Estimates, from a fitted model

YbV₂CrO₈ (RT): ML-estimated band gap = 2.8 eV